Estimated by a model fitted to DFT

crystalline InGaZnO4, with Ga and Zn ordered in rows, 1NN complex of H at an interstitial site with La substituting for Ga / surrogate HSE06 / complex binding energy for total charge +2 0.04 eV
β-Si3N4, Ge_Si substitutional defect adjacent to a single Li interstitial / ML-predicted HSE06 (remark: shallow levels aren't counted) / distance of the +1/-1 level below the conduction band 1.99 eV
diamond cubic Si (Fd-3m), interstitial Li next to interstitial N / surrogate HSE06 (remark: shallow levels aren't counted) / transition level below conduction band (+1/0) 0.97 eV
bixbyite In2O3, Zn-on-In substitution directly beside Be substituting for In / surrogate HSE06 (remark: shallow levels aren't counted) / ε(+2/+1) − E_V 0.3 eV
germanium, 0 state of interstitial Ru atoms / surrogate r2SCAN / rate-limiting migration barrier 0.71 eV
m-HfO2, Y_Hf-Na_i complex / surrogate HSE06 / binding energy of the complex formed via Y_Hf(0) + Na_i(+1) → Y_Hf–Na_i(+1) 0.14 eV
4H-SiC, interstitial Ca atom in the +2 charge state / surrogate r2SCAN / migration barrier 2.26 eV
diamond, substitutional N on the C sublattice next to a Be_i interstitial / ML-predicted HSE06 (remark: shallow levels aren't counted) / ε(+1/0) − E_V 3.12 eV
monoclinic ZrO2, Cd on Zr's site next to Hf on Zr's site / ML-predicted HSE06 (remark: shallow levels aren't counted) / 0/-2 thermodynamic level (from VBM) 1.16 eV
wurtzite GaN, yttrium on the gallium site next to a Ga_i interstitial / ML-estimated HSE06 / binding energy with pair and constituents neutral 0.36 eV
BN (F-43m), Ru migration by the interstitial mechanism, zinc-blende, charge +3 / ML-estimated r2SCAN / kinetic barrier to long-range diffusion 2.26 eV
α-Al2O3, Si in place of one Al atom paired with a Co interstitial / surrogate HSE06 / charge-conserving binding energy for Si_Al(-2) + Co_i(-1) → Si_Al–Co_i(-3) 1.67 eV
alpha-quartz GeO2 (P3121), N at an O site paired with an extra, interstitial Li atom / surrogate HSE06 / defect-pair binding energy for N_O(0) + Li_i(+1) → N_O–Li_i(+1) 0.1 eV
zinc-blende GaP, Mo on the Ga sublattice immediately neighbouring substitutional Ag on the Ga site / ML-estimated HSE06 / complex binding energy for total charge +1 0.86 eV
monoclinic Ga2O3, Ca_Ga substitution next to Mo replacing a Ga atom / ML-predicted HSE06 / binding energy associated with Ca_Ga(-1) + Mo_Ga(+1) → Ca_Ga–Mo_Ga(0) 0.53 eV
wurtzite AlN, +4 state of diffusing C interstitials / estimated r2SCAN / kinetic barrier to long-range diffusion 1.92 eV
cubic GaAs, single Cr interstitial and substitutional In on the Ga site on neighbouring sites / ML-predicted HSE06 / binding energy in the neutral charge state 0.08 eV
cubic Y2O3 (Ia-3), substitutional Zn on the Y site immediately neighbouring one Zn atom in place of a host Y atom / estimated HSE06 (remark: shallow levels aren't counted) / transition level for -1/-2 relative to the VBM 1.59 eV
cassiterite (SnO2), I_O substitution paired with a Ta atom occupying a Sn site / ML-predicted HSE06 / binding energy associated with I_O(+1) + Ta_Sn(+1) → I_O–Ta_Sn(+2) -0.29 eV
2H-MoS2 (P63/mmc), 1NN complex of a single O atom replacing S with Hf on the Mo sublattice / ML-HSE06 / binding energy (positive if they attract) (Fermi level at the conduction band's bottom) 0.42 eV
wurtzite BeO, C substituting O and migrating via a O vacancy with charge +2 / ML-r2SCAN / migration enthalpy 2.58 eV
rock-salt MgO, Ge_Mg-Ti_Mg pair / surrogate HSE06 (remark: shallow levels aren't counted) / +1/0 charge-state transition energy above the VBM 4.94 eV